Calculated results with some random noise added

Crystal & Symmetry & System & Theory & Remark & Result \\
\hline
hexagonal GaN & - & Ca atom occupying a Ga site next to substitutional P on the N sublattice & approximate HSE06 & Ca_Ga–P_N(+5) can rearrange into a lower defect; Ca_Ga–P_N(+5) may not be converged; Ca_Ga–P_N can rearrange into a lower defect & binding energy when E_F lies at the valence band's top 2.77 eV \\
monoclinic HfO2 & - & extra F atom between lattice sites with N on the O sublattice as its nearest neighbour & approximate HSE06 & N_O–F_i(+2) can rearrange into a lower defect; the host may rearrange around N_O–F_i(+2); N_O–F_i can rearrange into a lower defect; the host may rearrange around F_i(0); F_i can rearrange into a lower defect & binding energy (positive if they attract) (N_O(+2) + F_i(0) → N_O–F_i(+2)) 2.23 eV \\
4H-SiC & - & boron on the silicon site paired with substitutional magnesium on the silicon sublattice & approximate HSE06 & B_Si–Mg_Si can rearrange into a lower defect & binding energy with the Fermi level at mid-gap -0.25 eV \\
monoclinic ZrO2 & P21/c & Ge_Zr-Nb_Zr complex & approximate HSE06 & - & pair binding energy for a Fermi level at the conduction band's bottom -0.43 eV \\